ML-r²SCAN gives HfRh6In5 (Cmmm, #65) a ΔEf of -0.64 eV atom⁻¹. ML-r2SCAN+rVV10 gives Be4Zn8In3Cu3Se18 (10-10) (P-3m1, #164) a surface energy σ of 0.55 J m-2. ML-r²SCAN gives Ca3YCd3Ga8Au9 (I2_12_12_1, #24) a predicted electronic band gap of 0.00 eV. ML-r2SCAN+rVV10 gives K2Li2ThTe4 (C2/m, #12) an effective hole mass of 1.03 m_e. ML-r2SCAN with HSE06 band edges predicts that V_S in ordered AgGaSe0.5S1.5 (C2, #5) (remark: further charges may be stable) has a (0/-1) thermodynamic transition level above the valence band edge of 1.70 eV. ML-HSE predicts that C6H10Cl20O6 (P-1, #2) has a predicted electronic band gap of 2.74 eV. ML-r2SCAN+rVV10 with HSE06 band edges predicts that the cobalt disilicide (111)/single-layer molybdenum diselenide contact (remark: this method failed a lab check) has an n-type Schottky barrier height of 1.23 eV. ML-r2SCAN+rVV10 with HSE06 band edges predicts that a Fd-3m silicon(100)/Pnma strontium zinc oxide (001) stack, fit 2 has a VBO (Si − SrZnO2) of 2.91 eV.